| compound | space group | functional | remark | result |
|---|---|---|---|---|
| Tl3Cu2MgF9 | P4/mmm, No. 123 | ML-DFT-HSE06 | - | estimated energy band gap 2.94 eV |
| Re (0001) in contact with fluorite-type ThO2 (111) | - | ML-r2SCAN+rVV10 | this method failed a lab check | interface separation energy 1.34 J/m2 |